Values estimated by a neural network for real and hypothetical materials (not first-principles results)

[ML-r²SCAN] body-centered cubic W, Mg in dilute solid solution: solution energy relative to the elemental solute = 1.3 eV
[ML-r²SCAN] face-centered cubic Zn, Ru in dilute solid solution: solution energy relative to the elemental solute = -0.1 eV
[ML-r²SCAN] bcc Mo, Nb in dilute solid solution: solution energy relative to the elemental solute = -0.5 eV
[ML-r²SCAN] Sn [No. 141], Se in dilute solid solution: solution energy relative to the elemental solute = -0.2 eV